Estimates for ideal, clean interfaces

Calculations on Pm-3m Ti3InN(111) on Pnma LaYO3(110) with ML-estimated r2SCAN+rVV10 (remark: this method failed a lab check: work of separation) yield a work of separation W_sep of 2.1 J/m².
Calculations on cubic VN (100) grown on trigonal Ti6O (0001) with ML-estimated r2SCAN+rVV10 yield a work of separation W_sep of 4.2 J/m².
With ML-estimated r2SCAN+rVV10, we obtain for hexagonal SrPd5 (0001) grown on tetragonal CoSn2 (110) a work of separation W_sep of 3.5 J/m².
With ML-estimated r2SCAN+rVV10, we obtain for orthorhombic Y3Ge5 (010) grown on hexagonal WS2 (0001) (remark: this method failed a lab check: work of separation) a work of separation W_sep of 0.5 J/m².
Calculations on cubic MgAu (111) grown on cubic SrF2 (110) with ML-estimated r2SCAN+rVV10 (remark: this method failed a lab check: work of separation) yield a work of separation W_sep of 1 J/m².
With ML-estimated r2SCAN+rVV10, we obtain for fcc Pt (100) grown on rhombohedral Sr2NI (0001) (remark: this method failed a lab check: work of separation) a work of separation W_sep of 0.8 J/m².
With ML-estimated r2SCAN+rVV10, we obtain for marcasite-type CuSe2 (010) grown on cubic SrO (100) (remark: this method failed a lab check: work of separation) a work of separation W_sep of 0.5 J/m².
Calculations on cubic VH2 (111) grown on orthorhombic HfSi (001) with ML-estimated r2SCAN+rVV10 yield a work of separation W_sep of 2.2 J/m².
Calculations on monoclinic Pt6Si5 (001) grown on D0a TaNi3 (010) with ML-estimated r2SCAN+rVV10 yield a work of separation W_sep of 4.5 J/m².
Calculations on bcc Nb (111) grown on TaN (10-10) (P-6m2) with ML-estimated r2SCAN+rVV10 yield a work of separation W_sep of 3.1 J/m².
Calculations on CsCl-type PrCd (100) grown on rhombohedral Ni3C (11-23) with ML-estimated r2SCAN+rVV10 yield a work of separation W_sep of 3.6 J/m².
Calculations on δ-Ni2Si (001) grown on orthorhombic TlI (010) with ML-estimated r2SCAN+rVV10 (remark: this method failed a lab check: work of separation) yield a work of separation W_sep of 0.9 J/m².
With ML-estimated r2SCAN+rVV10, we obtain for Pt3Sn(111) on Sc2Si2O7(110) (thortveitite structure) (remark: this method failed a lab check: a work of adhesion's change between two substrates) a work of separation W_sep of 0.7 J/m².
Calculations on Pt (001)/HfSi (210) (FeB type) with ML-estimated r2SCAN+rVV10 (remark: this method has passed no lab check, and failed one on pairs that react) yield a work of separation W_sep of 4.9 J/m².
Calculations on Pm-3m LaMg(100) on P63/mmc Hf3Al3C5(0001) with ML-estimated r2SCAN+rVV10 yield a work of separation W_sep of 2.3 J/m².
Calculations on orthorhombic Sr2PdO3 (001) grown on orthorhombic MoO3 (100) with ML-estimated r2SCAN+rVV10 yield a work of separation W_sep of 0.9 J/m².
Calculations on rhombohedral RbTbSe2 (0001) grown on ε-GaSe (0001) with ML-estimated r2SCAN+rVV10 yield a work of separation W_sep of 0.2 J/m².
Calculations on Pa-3 PdAs2(100) on I-42d ZnSnAs2(100) with ML-estimated r2SCAN+rVV10 (remark: this method failed a lab check: work of separation) yield a work of separation W_sep of 1.2 J/m².
With ML-estimated r2SCAN+rVV10, we obtain for hexagonal MnSb (10-10) grown on hexagonal Pd2Si (10-10) a work of separation W_sep of 2 J/m².
With ML-estimated r2SCAN+rVV10, we obtain for AgMg (110)/Nb2O5 (100) (B-type pentoxide type) (remark: this method failed a lab check: a work of adhesion's change between two substrates) a work of separation W_sep of 1.3 J/m².
With ML-estimated r2SCAN+rVV10, we obtain for orthorhombic SrSn (001) grown on orthorhombic ZnSiN2 (100) (remark: this method failed a lab check: work of separation) a work of separation W_sep of 1.5 J/m².
With ML-estimated r2SCAN+rVV10, we obtain for tetragonal Hf3Te2 (001) grown on cubic La2Hf2O7 (110) (remark: this method failed a lab check: work of separation) a work of separation W_sep of 0.3 J/m².
Calculations on Cmcm LaRh(111) on P-3m1 Ta2C(01-11) with ML-estimated r2SCAN+rVV10 yield a work of separation W_sep of 3 J/m².
With ML-estimated r2SCAN+rVV10, we obtain for P4/mbm Nb3Si2(110) on Pmmn RuB2(110) a work of separation W_sep of 4.5 J/m².
Calculations on fluorite-type NiSi2 (111) grown on tetragonal TaP (101) with ML-estimated r2SCAN+rVV10 yield a work of separation W_sep of 2.4 J/m².
With ML-estimated r2SCAN+rVV10, we obtain for tetragonal CuAu (101) grown on cubic CoGa (110) a work of separation W_sep of 2.7 J/m².
With ML-estimated r2SCAN+rVV10, we obtain for P21/c MoO2(100) on R-3c IrF3(10-14) (remark: this method failed a lab check: work of separation) a work of separation W_sep of 2.5 J/m².
With ML-estimated r2SCAN+rVV10, we obtain for rhombohedral PdCoO2 (01-15) grown on cubic Cs2SnCl6 (111) (remark: this method failed a lab check: work of separation) a work of separation W_sep of 0.7 J/m².
With ML-estimated r2SCAN+rVV10, we obtain for orthorhombic NbB (010) grown on orthorhombic Mo2C (111) a work of separation W_sep of 4.9 J/m².
Calculations on orthorhombic BaAg2 (011) grown on tetragonal HfSiS (001) with ML-estimated r2SCAN+rVV10 yield a work of separation W_sep of 0.8 J/m².
Calculations on cubic ScAl3 (100) grown on tetragonal Pd4S (001) with ML-estimated r2SCAN+rVV10 yield a work of separation W_sep of 4.5 J/m².
With ML-estimated r2SCAN+rVV10, we obtain for hcp Tl (0001) grown on tetragonal ZrO2 (001) (remark: this method failed a lab check: work of separation) a work of separation W_sep of 0.5 J/m².